Estimates for ideal, clean interfaces

## YBO3 (100) (Cmcm) deposited on PdS (110) (P4_2/m)
ML-r2SCAN+rVV10 results
work of separation: 0.75 J/m²

## P63/mmc Zr(0001) on P-3m1 CaMg2Sb2(0001)
ML-r2SCAN+rVV10 results
remark: this method failed a lab check: work of separation
work of separation: 1.64 J/m²

## V2AlC (0001) (P6_3/mmc) deposited on SrGeTeO6 (0001) (P312)
ML-r2SCAN+rVV10 results
remark: this method failed a lab check: work of separation
work of separation: 0.54 J/m²

## LuIr2 (100) (Fd-3m) deposited on TiAl3 (112) (I4/mmm)
ML-r2SCAN+rVV10 results
work of separation: 4.17 J/m²

## PrHg (100) (Pm-3m) deposited on V2MoO8 (010) (Cmm2)
ML-r2SCAN+rVV10 results
remark: this method failed a lab check: work of separation
work of separation: 4.44 J/m²

## TmIn3 (100) (Pm-3m) deposited on BPO4 (100) (I-4)
ML-r2SCAN+rVV10 results
remark: this method failed a lab check: work of separation
work of separation: 0.86 J/m²

## P63/mmc Ho(0001) on P-3m1 Pr2O2S(0001)
ML-r2SCAN+rVV10 results
remark: this method failed a lab check: work of separation
work of separation: 1.76 J/m²

## MgPd (110) (Pm-3m) deposited on KSmS2 (10-14) (R-3m)
ML-r2SCAN+rVV10 results
remark: this method failed a lab check: work of separation
work of separation: 0.87 J/m²

## HoTl (110) (Pm-3m) deposited on CoSn2 (101) (I4/mcm)
ML-r2SCAN+rVV10 results
work of separation: 1.81 J/m²

## Fe4N (111) (Pm-3m) deposited on Sr2Ge (100) (Pnma)
ML-r2SCAN+rVV10 results
remark: this method failed a lab check: work of separation
work of separation: 1.25 J/m²

## Cmcm ZrGe2(010) on I4/mmm MoSi2(001)
ML-r2SCAN+rVV10 results
work of separation: 2.87 J/m²

## Ag (100) (Fm-3m) deposited on HoAuSn (110) (F-43m)
ML-r2SCAN+rVV10 results
remark: this method failed a lab check: work of separation
work of separation: 1.91 J/m²

## Pb (001)/ZrSiO4 (100)
ML-r2SCAN+rVV10 results
remark: this method failed a lab check: a work of adhesion's change between two substrates
work of separation: 0.45 J/m²

## Ti (0001) (P6_3/mmc) deposited on TiTe2 (0001) (P-3m1)
ML-r2SCAN+rVV10 results
work of separation: 2.08 J/m²

## Ag (110) (Fm-3m) deposited on ScS (100) (Fm-3m)
ML-r2SCAN+rVV10 results
work of separation: 1.08 J/m²

## AgIn5Se8 (001) (P-42m) deposited on CuAlO2 (01-12) (R-3m)
ML-r2SCAN+rVV10 results
work of separation: 0.46 J/m²

## I-42d CuAlS2(101) on R-3m B6P(01-12)
ML-r2SCAN+rVV10 results
work of separation: 1.93 J/m²

## TiGa3 (112) (I4/mmm) deposited on CaWO4 (001) (I4_1/a)
ML-r2SCAN+rVV10 results
remark: this method failed a lab check: work of separation
work of separation: 0.96 J/m²

## Hf(0001) on ZrN(001) (rock salt structure)
ML-r2SCAN+rVV10 results
remark: this method has passed no lab check, and failed one on pairs that react
work of separation: 2.93 J/m²

## Bi2O2Se (103) (I4/mmm) deposited on SrZrO3 (110) (Pm-3m)
ML-r2SCAN+rVV10 results
work of separation: 1.3 J/m²

## CdBr2 (0001) (P6_3mc) [4H polytype] deposited on MoSe2 (0001) (P6_3/mmc)
ML-r2SCAN+rVV10 results
work of separation: 0.24 J/m²

## P6/mmm BaAg5(10-10) on Pm-3m YAg(100)
ML-r2SCAN+rVV10 results
work of separation: 2.57 J/m²

## YH2 (111) (Fm-3m) deposited on NbIr (101) (P4/mmm)
ML-r2SCAN+rVV10 results
work of separation: 2.57 J/m²

## Sr (10-10) (P6_3/mmc) deposited on PdCoO2 (0001) (R-3m)
ML-r2SCAN+rVV10 results
work of separation: 4.59 J/m²